Estimates for ideal, clean interfaces

Calculations on Zr5Al3C (0001) on top of TaB2 (0001) with ML-predicted r2SCAN+rVV10 yield a work of separation of 4.7 J/m².
With ML-predicted r2SCAN+rVV10, we obtain for the CeO2 (111)/Ga (010) interface (remark: this method failed a lab check: a work of adhesion's change between two substrates) a work of separation of 1.6 J/m².
With ML-predicted r2SCAN+rVV10, we obtain for P4/mbm Hf3Ge2(110) on Pm-3m Sr3BiN(110) (remark: this method failed a lab check: work of separation) a work of separation of 1.4 J/m².
With ML-predicted r2SCAN+rVV10, we obtain for PdCoO2 (01-12) on top of Ni3S2 (01-12) a work of separation of 1.9 J/m².